Machine-learning estimates, not calculations

When Pbca PdSe2(001) on I-42d CuAlTe2(001) is calculated with ML-estimated r²SCAN+rVV10, the work of separation is 0.31 J/m².
We ran ML-estimated r²SCAN+rVV10 on Fm-3m YSb(100) on a Fm-3m ZrO2(111) substrate (remark: this method failed a lab check: work of separation) and found that its work of separation is 0.87 J/m².
We ran ML-estimated r²SCAN+rVV10 on P6_3/mmc Zr(10-10) on a Fm-3m Xe(100) substrate (remark: this method failed a lab check: work of separation) and found that its work of separation is 0.27 J/m².
When P2_13 CoSi(110) on a Pmmm KAuO2(010) substrate is calculated with ML-estimated r²SCAN+rVV10 (remark: this method failed a lab check: work of separation), the work of separation is 0.42 J/m².
When Pm-3m LaB6(111) on a Fm-3m Li2Te(111) substrate is calculated with ML-estimated r²SCAN+rVV10 (remark: this method failed a lab check: work of separation), the work of separation is 0.53 J/m².
We ran ML-estimated r²SCAN+rVV10 on P-62m CaAgP(10-10) on F-43m InP(111)B and found that its work of separation is 1.71 J/m².
When P-3m1 Ba5Ta4O15(0001) on a R-3m Ba3As2O8(0001) substrate is calculated with ML-estimated r²SCAN+rVV10, the work of separation is 1.5 J/m².
When Cmcm InPO4(010) on a R-3m RbHoSe2(10-11) substrate is calculated with ML-estimated r²SCAN+rVV10, the work of separation is 0.59 J/m².
When Pm-3m LaZn(100) on P63/mmc Li3As(0001) is calculated with ML-estimated r²SCAN+rVV10 (remark: this method failed a lab check: work of separation), the work of separation is 1.09 J/m².
When P6_3/mcm Hf5Si3(0001) on a P-3m1 SrMg2Sb2(0001) substrate is calculated with ML-estimated r²SCAN+rVV10 (remark: this method failed a lab check: work of separation), the work of separation is 2.45 J/m².
We ran ML-estimated r²SCAN+rVV10 on Fm-3m Ac(100) on F-43m GaP(110) (remark: this method failed a lab check: work of separation) and found that its work of separation is 1.79 J/m².
When Fm-3m Co2FeGa(100) on an I4/mcm Mo2B(001) substrate is calculated with ML-estimated r²SCAN+rVV10, the work of separation is 5.34 J/m².
We ran ML-estimated r²SCAN+rVV10 on Pnnm FeP2(001) on C2/c SnNb2O6(001) and found that its work of separation is 1.38 J/m².
We ran ML-estimated r²SCAN+rVV10 on the interface between Sc(0001) and K-ended cubic perovskite-type KMgF3(001) (remark: this method failed a lab check: a work of adhesion's change between two substrates) and found that its work of separation is 0.59 J/m².
We ran ML-estimated r²SCAN+rVV10 on P6/mmm BaAg5(0001) on an I4_1/amd Mo2N(001) substrate and found that its work of separation is 1.99 J/m².
We ran ML-estimated r²SCAN+rVV10 on Fm-3m LuS(100) on a P4/mmm FePd(001) substrate and found that its work of separation is 2.65 J/m².
When Fd-3m HfW2(100) on a Pm-3m TbHg(110) substrate is calculated with ML-estimated r²SCAN+rVV10, the work of separation is 3.47 J/m².
We ran ML-estimated r²SCAN+rVV10 on Pm-3m SrMg(110) on Fd-3m C(100) (remark: this method failed a lab check: work of separation) and found that its work of separation is 3.25 J/m².
We ran ML-estimated r²SCAN+rVV10 on P-62m Pd2Ge(10-10) on a P6_422 TaSi2(0001) substrate and found that its work of separation is 3.47 J/m².
When Fm-3m HfN(100) on an Im-3m Ra(110) substrate is calculated with ML-estimated r²SCAN+rVV10, the work of separation is 0.68 J/m².
When Fm-3m Co2MnSn(100) on a P4_2/mnm V8N(110) substrate is calculated with ML-estimated r²SCAN+rVV10, the work of separation is 4.95 J/m².
We ran ML-estimated r²SCAN+rVV10 on R-3m Y2C(0001) on a 6H SiC(0001)A substrate (remark: this method failed a lab check: work of separation) and found that its work of separation is 3.56 J/m².
When Pm-3m ErMg(100) on I4/mmm Ba2SnO4(001) is calculated with ML-estimated r²SCAN+rVV10 (remark: this method failed a lab check: work of separation), the work of separation is 1.62 J/m².
We ran ML-estimated r²SCAN+rVV10 on I4/mcm TiSb2(101) on Cmcm TaB(111) and found that its work of separation is 2.87 J/m².